A fitted model's guesses for possibly hypothetical materials:

According to ML-r²SCAN, amorphous Hf0.48Zr0.31Al0.21O0.76N0.76 (remark: a learned potential made the glass) has a static dielectric constant of 23.4.
According to ML-r²SCAN, Na6MgAl2Ge3Se6O7 (P1) (at 300 K) has an isotopically pure lattice thermal conductivity of 1.45 W/(m K).
At the ML-r2SCAN with HSE06 band edges level, the point defect As_Sb in tetragonal PtFeTi2Sb2 (I-42d) (at the allowed chemical potentials that minimize its formation energy) (remark: further charges may be stable) shows a formation energy with Fermi level in mid gap of 0.39 eV.
At the ML-RPBE level, the (110) surface of CsSr4YAs4 (Pmn21) shows an adsorption energy of O by RPBE of -0.40 eV.
According to ML-r²SCAN, the interface between crystalline W3ZrC4 and amorphous HfO2, with 7 O/nm² at the interface (remark: a learned potential made the glass) has a unrelaxed work of separation of 2.64 J/m².
According to ML-r2SCAN+rVV10, amorphous Ti63Sc37 oxide (remark: a learned potential made the glass) has a Young's modulus of 129 GPa.
At the ML-r²SCAN level, the interface between Ti3Hf and amorphous Al2O3, with 2 O/nm² at the interface (remark: a learned potential made the glass) shows a unrelaxed work of separation of 3.52 J/m².
At the ML-r2SCAN+rVV10 level, amorphous TiO2–Ta2O5–SiO2 (86.8 mol% TiO2, 5.8 mol% Ta2O5, 7.4 mol% SiO2) (remark: a learned potential made the glass) shows a density of 4.36 g/cm³.
At the ML-HSE06 level, the (100) surface of orthorhombic BeY2CaO5 (Pnma) (from the bulk band edges) shows an ionization potential of 6.10 eV.
At the ML-r²SCAN level, a dilute Al solute in Zr (P63/mmc) shows a heat of solution from its element of -0.83 eV.
According to ML-HSE06 + spin-orbit coupling, the GaSb/In0.25Al0.5625Ga0.1875As0.5625Sb0.4375 heterojunction, pseudomorphic on AlSb(001) (remark: this method failed a lab check) has an electron barrier from the first layer into the second of 0.03 eV.
At the ML-HSEsol level, TlAuBr2Cl2 (C2/c) shows a static permittivity of 10.0.
According to ML-HSE06, triclinic Hg10In6Ca20Se39 (P-1) has an electronic permittivity of 6.15.
At the ML-r2SCAN+rVV10 level, amorphous Fe28B48N24 at 2.550 g/cm³ (remark: a learned potential made the glass) shows a Young's modulus of 281 GPa.
According to ML-r²SCAN, the (110) surface of cubic AlNiCoHf (F-43m) has a surface energy of 2.21 J/m².
At the ML-HSE06 level, triclinic SnMgRb2Se4 (P1) shows an estimated band gap of 2.92 eV.